Surrogate-model predictions for materials that may not exist:

When K2HfSb2S6 (C2/m, No. 12) is calculated with ML-HSE06, the estimated VBM–CBM gap is 1.98 eV.